Predictions of a model fitted to DFT for possibly hypothetical materials (not simulated directly):

[ML-r²SCAN] La₂Fe₂Ge₂C (No. 12), (100)-oriented surface: surface energy = 1.46 J/m²
[ML-HSE06] C₁₇H₂₆N₂O₉ (No. 42): energy of formation = -0.41 eV per atom
[an ML model of the study of adsorption in HSE06 (starting from r2SCAN's structures)] FeCo2Sn (Pnma), (110) surface: adsorption energy of S by HSE06 = -1.97 eV
[ML-LDA] V2BC (C2/m): shear modulus = 199 GPa
[ML-HSE06 + SOC] In0.25Al0.25Ga0.5Sb/In0.375Al0.3125Ga0.3125Sb on CdSe0.625Te0.375(001) (remark: this method failed a lab check): hole barrier from the first layer into the second = 0.01 eV
[ML-r2SCAN+rVV10] C₆H₃CsAs₂O₆ (No. 2): shear modulus = 7.2 GPa
[ML-r²SCAN] Li3AlN2 (Ia-3), (111) surface: ionization potential = 3.25 eV
[ML-r2SCAN+D4] KTeAuSeO6 (P4/mmm), (001) surface: surface energy = 0.29 J/m²